Machine-learning estimates, not calculations

At the ML-estimated r2SCAN level, Zr migration by the interstitial mechanism in TiO2 (space group I41/amd) (anatase, charge +2) shows a migration enthalpy of 1.26 eV. According to ML-estimated HSE06, Lu on Hf's site next to interstitial Na in monoclinic HfO2 has an association energy for Lu_Hf(-1) + Na_i(-1) → Lu_Hf–Na_i(-2) of 0.03 eV. At the ML-r2SCAN level, diffusing Ge interstitials carrying total charge +1 in BN (space group P63/mmc) (hexagonal) shows a long-range migration barrier of 0.3 eV. According to estimated HSE06, the As_In-Ti_In pair in zinc-blende InP (space group F-43m) (remark: shallow levels aren't counted) has a +2/+1 thermodynamic level below the CBM of 0.82 eV.